# ML estimates for possibly hypothetical materials (not calculations)

[ML-r2SCAN and HSE06] TiLiCsF6 (Pbcn, No. 60): ε_∞ = 2.16
[ML-r2SCANh] WBi3S6O3 (C2/c, No. 15): ε_∞ = 8.5
[ML-HSE] Al2Co3Ge3O12 (Ia-3d, No. 230): ε_∞ = 3.62
[ML-r2SCAN and r2SCAN+rVV10] IrAlP2Se6 (C2): ε_∞ = 8.9
[ML-r²SCAN] BiAsO3 (Pnn2, No. 34): ε_∞ (r2SCAN) = 4.76
[ML-HSE] Cu3LiGe2O6 (C2/m, No. 12): ε_∞ = 4.65
[ML-HSE] YGd2HO3ClF (P-3m1, No. 164): ε_∞ = 3.58
[ML-r²SCAN] C10H14N4S2 (P2_1/c, No. 14): ε_∞ (r2SCAN) = 3.01